Machine-learning estimates, not calculations

When a film of SrTiO3(110) [Pm-3m] on ZnTe(110) [F-43m] is calculated with estimated r2SCAN+rVV10, the interfacial work of separation is 0.4 J/m².